Calculated results with some random noise added

Compound	System	Functional	Remark	Position of the +1/0 level above the VBM [eV]
m-HfO2	nearest-neighbor pair of Y in place of one Hf atom and a Si_Hf substitution	approximate HSE06	the host may rearrange around Si_Hf–Y_Hf(+1)	-0.09